Every entry in this file is a machine-learned estimate of what the listed functional would return, not a calculated or measured result. Some random noise has been added.

The binding energy (positive if they attract) (between neutral defects) obtained with ML-predicted HSE06 hybrid DFT for a Ba atom occupying a Ge lattice site paired with a P atom occupying a Ge lattice site (Ba_Ge–P_Ge) in zincblende SiGe (an ordered alloy) is about 1.3 eV.
The binding energy (positive if they attract) (between neutral defects) for Ni on Ge's site next to Zn on Ge's site in diamond-cubic Ge (Fd-3m), according to ML-predicted HSE06 hybrid DFT, is about 0.03 eV.
In ML-predicted HSE06 hybrid DFT, the capture energy (drop in energy on adding one neutral interstitial to the neutral cluster) associated with the F_i defect bound to a cluster of three B substituted next to a vacancy in diamond cubic Si (No. 227) is about 3.5 eV.
At the ML-predicted HSE06 hybrid DFT level, the association energy for neutral pair from neutral constituents (positive if bound) for Cd on Si's site next to Te on Si's site in diamond cubic Si (Fd-3m) is about 2.5 eV.
In this work, the binding energy (positive if they attract) (between neutral defects) for a complex of W at an interstitial site and substitutional S (W<sub>i</sub>–S<sub>Ge</sub>) in diamond-cubic Ge at the ML-predicted HSE06 hybrid DFT level is 1.8 eV.
Property: total binding energy (energy released on assembling the neutral cluster from isolated neutral defects); system: a monovacancy with two Zn and two C substituted in its first shell in Si-I; ML-predicted HSE06 hybrid DFT value: 4.4 eV.
Modelling a single Ta interstitial attached to a vacant site bordered by four Bi in substitutional positions in diamond-cubic Ge (Fd-3m) with ML-predicted HSE06 hybrid DFT, one finds that the incremental binding energy (separate cluster and interstitial minus the combined complex, all neutral) is 0.97 eV.
Method: ML-predicted HSE06 hybrid DFT; property: incremental binding energy (separate cluster and interstitial minus the combined complex, all neutral); structure: Ag at an interstitial site added to a vacancy with two N on neighbouring lattice sites in Si; value: 3.8 eV.
Entry for the Zn2S2V complex in silicon (Si): ML-predicted HSE06 hybrid DFT full dissociation energy (cost of separating the cluster into a vacancy and individual dopants, all neutral) = about 8.8 eV.
In this work, the capture energy (drop in energy on adding one neutral interstitial to the neutral cluster) for the Zr interstitial trapped by a single AlV defect in Si-I at the ML-predicted HSE06 hybrid DFT level is 2.8 eV.
[ML-predicted HSE06 hybrid DFT] The incremental interstitial binding energy for a complex of one vacancy and four Al on adjoining lattice sites in diamond cubic Si with a single N interstitial attached (remark: all defects neutral) is about 5.23 eV.
